Fm-3m HfN(100) on P42/mnm NiF2(110) / ML-r²SCAN+rVV10 (remark: this method failed a lab check) / work of separation: 1.88 J/m²
LaSb5O12 (10-14) with a Ru (10-11) overlayer / ML-r²SCAN+rVV10 (remark: this method failed a lab check) / work of separation: 1.98 J/m²
LaLuO3 (111) with a NdN (100) overlayer / ML-r²SCAN+rVV10 (remark: this method failed a lab check) / work of separation: 1.28 J/m²
PrCd (111) with a NdTe (100) overlayer / ML-r²SCAN+rVV10 (remark: this method failed a lab check) / work of separation: 1.27 J/m²
Pnnm NiSb2(101) on Pnma CaTiO3(010) / ML-r²SCAN+rVV10 (remark: this method failed a lab check) / work of separation: 0.58 J/m²
I4/mmm In(101) on Fm-3m CoO(100) / ML-r²SCAN+rVV10 (remark: this method failed a lab check) / work of separation: 0.86 J/m²
P63/mmc BN(0001) on Ama2 Sr2SnS4(010) / ML-r²SCAN+rVV10 (remark: this method failed a lab check) / work of separation: 0.31 J/m²
BaSnO3 (100) with a TiO (20-1) overlayer / ML-r²SCAN+rVV10 (remark: this method failed a lab check) / work of separation: 3.39 J/m²